Surrogate-model predictions

Sn on Ge's site next to interstitial Be in diamond-cubic Ge in Fd-3m was studied in surrogate HSE06 (remark: shallow levels aren't counted), where its ε(+2/0) − E_V equals 0.33 eV.